Formula & Space group & System & Method & Remark & Result \\
\hline
ZnMg4(CN2)5 & C2 & - & ML-r2SCANh & without LO-TO splitting & highest Γ-point phonon frequency 2335 cm^-1 \\
Rb5NdS4 & C2/m & - & ML-HSEsol & without LO-TO splitting & highest Γ-point phonon frequency 262 cm^-1 \\
Si0.375Ge0.625/ZnSe0.1875Te0.8125 interface, coherently strained to (001)-oriented Si & - & - & ML-HSE06 + spin-orbit coupling & this method failed a lab check & Ev(Si0.375Ge0.625) - Ev(ZnSe0.1875Te0.8125) 0.10 eV \\
amorphous Si0.83Ta0.17O1.04N0.7 & - & - & ML-r2SCAN+rVV10 & a learned potential made the glass & Young's modulus 130 GPa \\
CuS–SiGe(001) interface & - & - & ML-r2SCAN & - & specific interface energy γi 0.20 J/m^2 \\
Fe & Im-3m & isolated P solute atom & ML-r2SCAN & - & impurity solution energy relative to its pure element -0.61 eV \\
Zr2Nb4Al4ZnFeN4 & Cmcm & - & ML-r2SCAN & - & estimated Eg 0.00 eV \\
CaMgPt & Pnma & - & ML-r2SCAN & - & plasma frequency ωp 4.22 eV \\
Bi2MgO6(101) with an Ag(111) overlayer, fit 2 & - & - & ML-r2SCAN+rVV10 with HSE06 band edges & this method failed a lab check & electron Schottky barrier -0.78 eV \\
ScRh3Au2 & P6_3/mmc & - & ML-r2SCAN & - & plasma frequency ωp 3.96 eV \\
Y5Cu4Al (1 0 0) surface & P4/mmm & - & ML-r2SCAN & - & WF 3.65 eV \\
Pb2Ta2O7 (1 1 1) surface & Fd-3m & - & ML-r2SCAN+rVV10 & - & surface energy per unit area 0.94 J/m^2 \\